Estimated by a model fitted to DFT

ZnO (space group P63mc), mobile interstitial Mn with charge +3, wurtzite; surrogate r2SCAN; migration barrier: 0.82 eV
wurtzite AlN (space group P63mc), Li occupying one Al site directly beside a single Br atom replacing N; estimated HSE06; defect-pair binding energy for Br_N(0) + Li_Al(-2) → Br_N–Li_Al(-2): 1.28 eV
zinc-blende GaAs (space group F-43m), nearest-neighbor pair of Sn in place of one Ga atom and Ba substituting for Ga; ML-estimated HSE06 (remark: shallow levels aren't counted); transition level above valence band (+1/0): 0.14 eV
α-GaN, Ag_Ga substitutional defect and a single N interstitial on neighbouring sites; surrogate HSE06; reaction energy gain for Ag_Ga(0) + N_i(+2) → Ag_Ga–N_i(+2): 2.07 eV
Y2O3 (space group Ia-3), diffusing Hf interstitials with charge +4, bixbyite; estimated r2SCAN; migration barrier: 2.05 eV
θ-Al2O3, complex of Hf replacing an Al atom and Y replacing an Al atom; ML-predicted HSE06; defect-pair binding energy for Hf_Al(0) + Y_Al(0) → Hf_Al–Y_Al(0): 0.33 eV
rutile SnO2, complex of chlorine substituting for oxygen and molybdenum on the tin site; ML-estimated HSE06; binding energy (positive if they attract) (Cl_O(+1) + Mo_Sn(0) → Cl_O–Mo_Sn(+1)): 0.27 eV
monoclinic Ga2O3, molybdenum on the gallium site next to tungsten on the gallium site; ML-predicted HSE06; binding energy (positive if they attract) (between neutral defects): 0.16 eV
diamond (C), interstitial H next to interstitial Li; ML-HSE06 (remark: shallow levels aren't counted); transition level above valence band (+2/+1): 0.16 eV
tetragonal SrTiO3, interstitial P atoms carrying total charge +3; ML-estimated r2SCAN; kinetic barrier to long-range diffusion: 1.21 eV
monoclinic HfO2 (space group P21/c), manganese atom at an interstitial site beside zirconium in place of one hafnium atom; ML-HSE06; energy released by the reaction Zr_Hf(0) + Mn_i(+3) → Zr_Hf–Mn_i(+3): 0.1 eV
4H-SiC, nearest-neighbor pair of a Co atom at an interstitial site and Se on the C site; ML-estimated HSE06 (remark: shallow levels aren't counted); transition level above valence band (+1/0): 2.78 eV
SiGe (space group F-43m), S_int(+2), ordered zinc-blende; surrogate r2SCAN; long-range migration barrier: 1.38 eV
rutile TiO2, complex of a potassium atom occupying a titanium site and zinc substituting for titanium; ML-estimated HSE06; binding energy of the -1 complex: 0.91 eV
Si (space group Fd-3m), Fe_Si–V_Si pair, q = -2, diamond-cubic; surrogate r2SCAN; activation energy for migration: 1.61 eV
sphalerite ZnSe, Cr at an interstitial site with an extra Ni atom between lattice sites as its nearest neighbour; estimated HSE06 (remark: shallow levels aren't counted); position of the +2/+1 level above the VBM: 0.72 eV